In place of calculations or measurements, all entries below give a machine-learned model's estimate of what the named method would yield. Some random noise has been added.

Property: E_bind (neutral pair from neutral constituents, > 0 is attractive); system: a defect pair of the cobalt interstitial and tellurium replacing oxygen in C-type yttrium oxide; estimated HSE value: 0.46 eV.
Estimated pair binding energy (neutral charge states, negative if unbound) for a defect pair in MoS2 monolayer with Ba occupying one Mo site next to one Te atom in place of a host S atom (estimated HSE): 0.18 eV.
For an interstitial Ag atom at the Si(100) face beneath a layer of amorphous Ta0.7La0.3O2.2 (remark: an idealized interface; a learned potential made the glass), the estimated r²SCAN segregation energy (minimum dopant energy over interface sites minus its energy within the semiconductor) is -1.16 eV.
Result for In(101) on C-terminated W2C(110) with F at 10.0 atoms per nm² trapped beneath the film (remark: not checked against measurements), estimated r²SCAN level, work of separation after relaxation: 1.20 J/m².
The estimated r2SCAN+rVV10 prediction for the relaxed work of separation (cost per unit area of detaching the film, with the impurity on the more favourable face) of AlF3(01-12) coated with Au(001), with B at a coverage of 1/3 ML at the boundary (remark: this method failed a lab check: a work of adhesion's change between two substrates) is about 0.20 J/m².
For H_{i}-Pd_{i} in zinc-blende SiGe (ordered arrangement of the alloy atoms), the complex binding energy (neutral defects, positive if bound) expected from estimated HSE is 1.6 eV.
Estimated r²SCAN puts the interfacial segregation energy (energy at the preferred interface site, taking the semiconductor interior as zero) for interstitial vanadium at the TiNiGa (relaxed from COD 1522447)/Ge(110) interface (remark: an idealized interface) at -3.2 eV.
If estimated HSE is used for a pair made of arsenic on the germanium site and tungsten on the germanium site in zincblende SiGe (ordered alloy phase), the resulting binding energy (positive if they attract) (between neutral defects) is 1.4 eV.
